Estimates, from a fitted model

Columns: ML-estimated static permittivity; ML-estimated volume per atom [Å³]; ML-estimated band gap [electronvolts]
Ca2CuGe2O7 is 11.5, 13.58, 3.2
Cd0.12Pb0.88F2 is 29.3, 16.46, 5.4
BLi2O3Rb (Pmmn, No. 59) is 7.3, 12.42, 6.0
Nd0.35Sr1.65CuO4 is 22.1, 13.53, 1.2
H2Zn is 9.0, 11.14, 4.6
BaSr2Sn2O7 is 17.6, 14.43, 4.0
EuH2NaO2Pr is 16.1, 14.75, 1.4
B0.059Li2.3Na0.7O4.089Sb is 10.6, 10.09, 4.4
CuI2 is 7.9, 32.1, 1.5
KMgO4V is 7.2, 15.10, 3.6
Gd1.9La0.1SnO5 is 15.7, 14.20, 4.7
Ba2NbInPr0.0004La0.0356O6.05 is 29.8, 14.31, 3.7
Ba2InTa0.8Nb0.2Mo0.02O6.06 is 28.2, 14.21, 3.8
Nd0.95Sm0.05N is 66, 16.80, 1.3
H6LiO3RuS4 is 5.8, 13.38, 2.1
In0.04Yb1.96Hf2O7 (Fd-3m, No. 227) is 25.7, 12.48, 3.9
Ba5Cl2Nb2O9 is 12.6, 20.2, 4.2
InCoO3 is 15.6, 10.30, 1.5
Sr0.7La0.3FeO2.9 is 30.5, 12.08, 1.5
CCaO5V is 15.2, 11.31, 2.1
FeS4ScZn is 13.5, 19.90, 1.5
FeNa3P2S8 is 8.4, 22.6, 1.9
O7Te2V2 is 16.0, 12.99, 1.8
PrAsO3 is 18.4, 14.06, 3.6